Estimates, from a fitted model

For each compound: ML-estimated band-gap energy [eV]; ML-estimated low-frequency dielectric constant
Ni2InSb0.92Ta0.08O6: 2.62 11
SiAg5S4: 1.97 12
AlBrO (P4/nmm): 6.34 6.7
RbHg0.8Zn0.2SbSe3: 1.66 16
SrCu1.25Ag0.75NiSe4: 0.67 15
Y3Bi4.9B0.1O12: 3.16 33
AgIn0.98Sc0.02O2: 2.56 9
TbV2BSe8: 1.07 12
GaSn4Te4Se4: 0.68 28
TmSbO3: 3.36 13
NaCrTe1.98Se0.02: 0.55 15
As2H8C5Cl8O5 (P2_1/c): 3.57 4.2
Tb0.15La0.85BiFe2O6: 2.04 45
RbRhC2: 2.16 9
SnAs2O7: 4.08 7.7
K2Ga6Ge3Te14: 1.25 14
LiGaSeS: 3.60 8.0
BaFCl0.86Br0.14: 7.47 7.9
ordered TlTe0.5Se1.5: 1.13 36
Ge0.91Sn0.09O2 (P4_2/mnm): 4.50 14
NaSnAs0.8Y0.2S4: 2.19 14
KNaZnS2: 3.46 9
RbCaAsSO6: 5.21 7.8
As0.9I0.1: 1.32 21